Within ML-r²SCAN, BeMoN9Ti8(011) (space group Pmmn) is found to have a work function of 3.25 eV.

BaPr2S4(321) (space group I-42d) was studied in ML-r²SCAN+rVV10, where its γ_surf equals 0.88 J/m^2.